Estimates from a network trained on simulations.

## Y3ScP4 in R3m
ML-r2SCAN results
G: 54 GPa

## non-crystalline Si0.44B0.26Al0.21P0.09O1.81
ML-r2SCAN with HSE06's shift results
remark: a learned potential made the glass; this method failed a lab check
predicted Tauc gap: 7.4 eV

## non-crystalline In0.42Zn0.3Si0.28O1.49
ML-r2SCAN+rVV10 results
remark: a learned potential made the glass
material density: 5.2 g cm⁻³

## monoclinic Ga4S7Zn (001) surface in C2, #5, from the bulk band edges
ML-r2SCAN+rVV10 results
IP: 6.4 eV

## hexagonal Cr2Mo2N3 in P63/mmc, #194
ML-r2SCAN results
formation energy: -0.6 eV atom⁻¹

## monoclinic ordered Rb2AlTa0.5Nb0.5O5 in Pm, #6
ML-r2SCAN results
predicted Eg: 3.5 eV

## orthorhombic potassium metaphosphate (010) surface in P212121, #19, from the bulk band edges
ML-r2SCAN results
IP: 7.6 eV

## Al(111) on Mo-ended Mo3Si(110) (A15 structure)
ML-r2SCAN+rVV10 results
remark: this method failed a lab check
ideal work of separation: 3.9 J m⁻²

## trigonal CdI6Pb2 (2-1-12) surface in P-31m, #162
ML-r2SCAN+rVV10 results
IP: 6.4 eV

## monoclinic Au3GaHg3P2S3Se6 in C2/c, #15, neutral Au vacancy, Au-rich chemical potentials
ML-r2SCAN results
defect formation enthalpy ΔHf: 1.0 eV

## VFe4Ga in C2/m, neutral V vacancy, V-rich
ML-r2SCAN results
defect formation enthalpy ΔHf: 2.1 eV

## amorphous La52Hf48 oxide
ML-r2SCAN with HSE06's shift results
remark: a learned potential made the glass; this method failed a lab check
predicted Tauc gap: 5.4 eV